Surrogate-model predictions for possibly hypothetical materials (not first-principles results).

| Compound | Symmetry | System | Functional | Remark | Result |
|---|---|---|---|---|---|
| amorphous Ga38Zr33Si15Sn14 oxide | - | - | ML-r2SCAN+rVV10 | a learned potential made the glass | modulus of elasticity 114 GPa |
| GaAs–In0.1875Al0.8125As0.5P0.5 heterointerface, (110) orientation, at the in-plane lattice constant of InP | - | - | ML-HSE06 + spin-orbit coupling | this method failed a lab check | valence band lineup (GaAs measured from In0.1875Al0.8125As0.5P0.5) 0.60 eV |
| BaMg2Bi2 | P-3m1 | Cu on Mg's site | ML-HSE06 | further charges may be stable | E(1−/0) - E_VBM 0.06 eV |
| Pt3Pd/a-HfO2 | - | - | ML-r²SCAN | a learned potential made the glass; this method failed a lab check | effective work function (EWF) 5.08 eV |
| UFeCu2 | #11 | (20-1) facet | ML-r²SCAN | - | electron work function 3.79 eV |
| Na2In2Ga4Ge2Te5 | #1 | - | ML-HSE06+D3 | - | ε_s 16.7 |
| Ba(110)/YAlO3(010) | - | - | ML-r2SCAN+rVV10 | this method failed a lab check | interfacial work of separation 2.25 J/m² |
| I4/mmm TiAl3(101) on Pnma InSbS3(001) | - | - | ML-r2SCAN+rVV10 | this method failed a lab check | interfacial work of separation 1.94 J/m² |